Surrogate-model predictions

## CaF2 [Fm-3m], Sn migration by the interstitial mechanism, fluorite-type, charge 0
ML-r2SCAN results
migration barrier: 0.78 eV

## AlAs, Ca atom at an interstitial site with charge +2, zinc-blende
ML-estimated r2SCAN results
migration enthalpy: 1.56 eV

## zinc-blende ZnS, N_S + V_S complex in charge state +1
ML-estimated r2SCAN results
migration barrier: 2.05 eV

## GaSb [F-43m], tantalum migration by the vacancy mechanism, zinc-blende, on Ga's site, paired with a vacancy of Ga, charge +2
ML-predicted HSE06 results
migration energy: 1.99 eV

## BeO [P63mc], Na_Be + V_Be complex in the -3 charge state, wurtzite
ML-predicted r2SCAN results
rate-limiting migration barrier: 2.37 eV

## La2O3 [P-3m1], I in interstitial configuration, q = +3, hexagonal
ML-r2SCAN results
rate-limiting migration barrier: 1.4 eV

## Si2N2O, 0 state of the Ru interstitial, orthorhombic
ML-predicted r2SCAN results
migration enthalpy: 0.84 eV

## SiO2 [P3221], vacancy-mediated selenium diffusion, α-quartz, on O's site, paired with a vacancy of O, charge -2
ML-r2SCAN results
long-range migration barrier: 5 eV